Machine-learning estimates, not calculations

| Formula | Symmetry | Case | Theory | Result |
|---|---|---|---|---|
| α-quartz germanium dioxide | P3_121, No. 152 | pair made of iron at an interstitial site and lithium at an interstitial site | ML-predicted HSE | binding energy Eb ((Fe_i-Li_i)^{+} formed from Fe_i^{0} + Li_i^{+}, energy released on pairing) 0.34 eV |
| zinc blende cadmium telluride | - | pair made of a substitutional tungsten impurity at the cadmium site and a substitutional zinc impurity at the cadmium site | ML-HSE | binding energy Eb (Fermi energy at the conduction band edge, energy released on pairing) 0.04 eV |